Estimates, from a fitted model

# ML-estimated band gap energy [eV]; ML-estimated thermal conductivity [W/(m K)]; ML-estimated volume per atom [Å³]
Au0.6Li0.4Se is 1.12 1.1 22.1
Ga0.9866Ta0.6954P0.298Cr0.02O4 [No. 13] is 4.38 3.3 11.26
NaCrS2O5.6F2.4 is 3.17 1.8 13.40
Be5Sr6SO14 is 6.42 1.8 12.72
SiSnTe3 is 0.73 1.3 31.3
YbMg2P2 is 1.27 4.1 21.3
Hg7.5As4Br0.04Cl5.96 is 1.78 0.55 25.7
Ba3Fe2O6 is 2.45 2.8 16.55